Task: estimate the ML-PBE0 result for barium oxychloride [P4$_{2}$/nmc].
Answer: E$_{form}$ -2.86 eV atom⁻¹